Machine-learning estimates for real and hypothetical materials (not calculations)

amorphous Cr15Ga7Se78 (at.%) | ML-r²SCAN+rVV10 (remark: a learned potential made the glass) | E 20 GPa
amorphous ZrO2–TiO2–La2O3 (47.5 mol% ZrO2, 42 mol% TiO2, 10.5 mol% La2O3) | ML-r²SCAN+rVV10 (remark: a learned potential made the glass) | E 117 GPa
amorphous Si0.66Al0.18B0.16O1.07N0.5 | ML-r²SCAN+rVV10 (remark: a learned potential made the glass) | E 116 GPa
amorphous C72H15Si13 (2.128 g/cc) | ML-r²SCAN+rVV10 (remark: a learned potential made the glass) | E 172 GPa
amorphous Y72H28 (at.%, 2.134 g/cc) | ML-r²SCAN+rVV10 (remark: a learned potential made the glass) | E 51 GPa
amorphous SiO2–WO3–SnO2 (73 mol% SiO2, 14 mol% WO3, 13 mol% SnO2) | ML-r²SCAN+rVV10 (remark: a learned potential made the glass) | E 58 GPa
amorphous Ta40Si33Pb27 oxide | ML-r²SCAN+rVV10 (remark: a learned potential made the glass) | E 56 GPa
amorphous P2O5–SiO2 (94.2 mol% P2O5, 5.8 mol% SiO2) | ML-r²SCAN+rVV10 (remark: a learned potential made the glass) | E 55 GPa
amorphous La23As28Se49 | ML-r²SCAN+rVV10 (remark: a learned potential made the glass) | E 33 GPa
amorphous B2O3–Li2O (80 mol% B2O3, 20 mol% Li2O) | ML-r²SCAN+rVV10 (remark: a learned potential made the glass) | E 46 GPa
amorphous Y34As18Se48 (at.%) | ML-r²SCAN+rVV10 (remark: a learned potential made the glass) | E 47 GPa
amorphous Si8Te92 (at.%) | ML-r²SCAN+rVV10 (remark: a learned potential made the glass) | E 18 GPa
amorphous Se92S8 (at.%) | ML-r²SCAN+rVV10 (remark: a learned potential made the glass) | E 11 GPa
Co65Ti24Si11 glass (at.%) | ML-r²SCAN (remark: a learned potential made the glass; the modulus is about 15% above a fully relaxed glass's) | E 159 GPa
amorphous HfO2–Al2O3–PbO (48.8 mol% HfO2, 25 mol% Al2O3, 26.2 mol% PbO) | ML-r²SCAN+rVV10 (remark: a learned potential made the glass) | E 100 GPa
amorphous Mo30H55Si15 at 2.309 g/cm³ | ML-r²SCAN+rVV10 (remark: a learned potential made the glass) | E 171 GPa
amorphous Co79Zr21 | ML-r²SCAN (remark: a learned potential made the glass; the modulus is about 15% above a fully relaxed glass's) | E 135 GPa
amorphous ZrO2–CaO–SiO2 (54 mol% ZrO2, 25 mol% CaO, 21 mol% SiO2) | ML-r²SCAN+rVV10 (remark: a learned potential made the glass) | E 103 GPa
amorphous In9Ge10Sb9Se72 | ML-r²SCAN+rVV10 (remark: a learned potential made the glass) | E 18 GPa
amorphous Mo9Si68B23 (at.%) | ML-r²SCAN (remark: a learned potential made the glass; the modulus is about 15% above a fully relaxed glass's) | E 115 GPa
amorphous Ge48Sb23Te29 (at.%) | ML-r²SCAN+rVV10 (remark: a learned potential made the glass) | E 37 GPa
amorphous In17Si6Te72Se5 | ML-r²SCAN+rVV10 (remark: a learned potential made the glass) | E 21 GPa
amorphous Ta2O5–HfO2–SrO–Sc2O3 (58.4 mol% Ta2O5, 27.2 mol% HfO2, 12.8 mol% SrO, 1.6 mol% Sc2O3) | ML-r²SCAN+rVV10 (remark: a learned potential made the glass) | E 95 GPa
amorphous Si0.55Al0.45O1.02N0.5 | ML-r²SCAN+rVV10 (remark: a learned potential made the glass) | E 154 GPa